TiPt3 on CdSe(10-10) by ML-r²SCAN with HSE06 band edges (remark: this method failed a lab check) → electron barrier 0.0 eV
ErGa$_2$ on top of H-terminated diamond(111) by ML-r²SCAN with HSE06 band edges (remark: this method failed a lab check; 4f levels left out) → electron barrier 4.4 eV
ZrGe on top of GaN(000-1) by ML-r²SCAN with HSE06 band edges (remark: this method failed a lab check) → electron barrier 0.5 eV
NbZn$_3$ on top of AlN(0001) by ML-r²SCAN with HSE06 band edges (remark: this method failed a lab check) → electron barrier 2.6 eV
Au$_2$Bi on top of AlP(001) by ML-r²SCAN with HSE06 band edges (remark: this method failed a lab check) → electron barrier 0.9 eV
Ta$_5$B$_6$ on top of AlN(000-1) by ML-r²SCAN with HSE06 band edges (remark: this method failed a lab check) → electron barrier 2.2 eV
NbSi$_2$ on top of O-terminated diamond(110) by ML-r²SCAN with HSE06 band edges (remark: this method failed a lab check) → electron barrier 3.0 eV
Y3Si5 on β-Ga2O3(001) by ML-r²SCAN with HSE06 band edges (remark: this method failed a lab check) → electron barrier -0.1 eV